Machine-learning estimates, not calculations

{"compound": "theta-alumina", "system": "pair made of copper at an interstitial site and a titanium dopant on an aluminum site", "method": "surrogate HSE06", "remark": "shallow levels aren't counted", "trap level Et − Ev (-/0) [eV]": 6.43}
{"compound": "zinc-blende gallium arsenide", "system": "pair made of potassium at an interstitial site and a selenium dopant on an arsenic site", "method": "estimated HSE06", "remark": "shallow levels aren't counted", "trap level Et − Ev (0/2+) [eV]": 1.21}
{"compound": "HfZrO4", "space_group": "Pc", "system": "Na on Hf's site next to Y on Hf's site, an ordered alloy", "method": "surrogate HSE06", "remark": "shallow levels aren't counted", "trap level Et − Ev (-/0) [eV]": 1.03}
{"compound": "cuprite cuprous oxide", "system": "pair made of nitrogen at an interstitial site and a gallium dopant on an oxygen site", "method": "ML-predicted HSE06", "remark": "shallow levels aren't counted", "trap level Et − Ev (2+/3+) [eV]": 0.09}
{"compound": "α-quartz SiO2", "space_group": "P3221", "system": "Ga on Si's site next to Nb on Si's site", "method": "ML-predicted HSE06", "remark": "shallow levels aren't counted", "trap level Et − Ev (2-/-) [eV]": 6.96}
{"compound": "baddeleyite (zirconia)", "system": "pair made of beryllium at an interstitial site and an arsenic dopant on a zirconium site", "method": "ML-estimated HSE06", "remark": "shallow levels aren't counted", "trap level Et − Ev (+/3+) [eV]": 2.61}
{"compound": "monoclinic hafnium oxide", "system": "pair made of a barium dopant on a hafnium site and a silver dopant on a hafnium site", "method": "ML-predicted HSE06", "remark": "shallow levels aren't counted", "trap level Et − Ev (5-/4-) [eV]": 2.81}
{"compound": "fluorite calcium fluoride", "system": "pair made of a molybdenum dopant on a calcium site and a manganese dopant on a calcium site", "method": "estimated HSE06", "remark": "shallow levels aren't counted", "trap level Et − Ev (2-/-) [eV]": 8.52}
{"compound": "zinc-blende aluminum arsenide", "system": "pair made of nitrogen at an interstitial site and a phosphorus dopant on an aluminum site", "method": "estimated HSE06", "remark": "shallow levels aren't counted", "trap level Et − Ev (0/+) [eV]": 1.63}
{"compound": "wurtzite GaN", "space_group": "P63mc", "system": "P on Ga's site next to S on N's site", "method": "ML-HSE06", "remark": "shallow levels aren't counted", "trap level Et − Ev (+/3+) [eV]": 1.91}
{"compound": "tetragonal germanium dioxide", "system": "pair made of nitrogen at an interstitial site and potassium at an interstitial site", "method": "estimated HSE06", "remark": "shallow levels aren't counted", "trap level Et − Ev (3+/4+) [eV]": 0.01}
{"compound": "3C-silicon carbide", "space_group": "F-43m", "system": "pair made of a magnesium dopant on a silicon site and a lutetium dopant on a carbon site", "method": "ML-HSE06", "remark": "shallow levels aren't counted", "trap level Et − Ev (-/0) [eV]": 1.7}
{"compound": "beta-Ga2O3", "space_group": "C2/m", "system": "C on O's site next to Fe on Ga's site", "method": "ML-estimated HSE06", "remark": "shallow levels aren't counted", "trap level Et − Ev (4+/5+) [eV]": 0.83}
{"compound": "A-type lanthanum oxide", "system": "pair made of copper at an interstitial site and a phosphorus dopant on an oxygen site", "method": "surrogate HSE06", "remark": "shallow levels aren't counted", "trap level Et − Ev (2-/0) [eV]": 4.65}
{"compound": "beta-Si3N4", "space_group": "P63/m", "system": "Ta on Si's site next to Zr on Si's site", "method": "ML-predicted HSE06", "remark": "shallow levels aren't counted", "trap level Et − Ev (0/+) [eV]": 3.36}
{"compound": "silicon-I", "system": "pair made of nickel at an interstitial site and carbon at an interstitial site", "method": "ML-predicted HSE06", "remark": "shallow levels aren't counted", "trap level Et − Ev (-/0) [eV]": 0.98}
{"compound": "c-indium oxide", "system": "pair made of a fluorine dopant on an oxygen site and a beryllium dopant on an indium site", "method": "ML-estimated HSE06", "remark": "shallow levels aren't counted", "trap level Et − Ev (0/+) [eV]": 0.75}
{"compound": "cubic ZnTe (zinc telluride)", "space_group": "F-43m", "system": "pair made of a niobium dopant on a zinc site and a beryllium dopant on a zinc site", "method": "ML-predicted HSE06", "remark": "shallow levels aren't counted", "trap level Et − Ev (0/+) [eV]": 1.3}
{"compound": "anatase titanium dioxide", "system": "pair made of a nickel dopant on a titanium site and a gallium dopant on a titanium site", "method": "ML-predicted HSE06", "remark": "shallow levels aren't counted", "trap level Et − Ev (3-/2-) [eV]": 1.71}
{"compound": "C-type yttrium oxide", "system": "pair made of an oxygen self-interstitial and copper at an interstitial site", "method": "ML-estimated HSE06", "remark": "shallow levels aren't counted", "trap level Et − Ev (3-/-) [eV]": 5.33}
{"compound": "monoclinic InGaZnO4 (IGZO)", "space_group": "P2/m", "system": "pair made of a zinc-on-indium antisite and an arsenic dopant on an indium site, an ordered alloy", "method": "ML-HSE06", "remark": "shallow levels aren't counted", "trap level Et − Ev (+/2+) [eV]": 0.1}
{"compound": "2H-tungsten disulfide", "space_group": "P63/mmc", "system": "pair made of a phosphorus dopant on a sulfur site and a molybdenum dopant on a tungsten site", "method": "ML-HSE06", "remark": "shallow levels aren't counted", "trap level Et − Ev (-/0) [eV]": 0.24}
{"compound": "diamond (carbon)", "system": "pair made of substitutional ruthenium and substitutional arsenic", "method": "surrogate HSE06", "remark": "shallow levels aren't counted", "trap level Et − Ev (+/2+) [eV]": 1.63}
{"compound": "w-aluminum nitride", "system": "pair made of a gallium dopant on an aluminum site and an arsenic dopant on a nitrogen site", "method": "ML-estimated HSE06", "remark": "shallow levels aren't counted", "trap level Et − Ev (+/2+) [eV]": 0.72}
{"compound": "tetragonal strontium titanate", "space_group": "I4/mcm", "system": "pair made of a magnesium dopant on a titanium site and a chlorine dopant on an oxygen site", "method": "ML-estimated HSE06", "remark": "shallow levels aren't counted", "trap level Et − Ev (-/+) [eV]": 0.73}
{"compound": "zinc-blende Si0.5Ge0.5", "system": "pair made of the germanium vacancy and a strontium dopant on a germanium site, an ordered alloy", "method": "ML-predicted HSE06", "remark": "shallow levels aren't counted", "trap level Et − Ev (2-/-) [eV]": 0.83}
{"compound": "h-BN", "space_group": "P63/mmc", "system": "Ge on B's site next to a vacancy of B", "method": "ML-predicted HSE06", "remark": "shallow levels aren't counted", "trap level Et − Ev (3-/2-) [eV]": 5.39}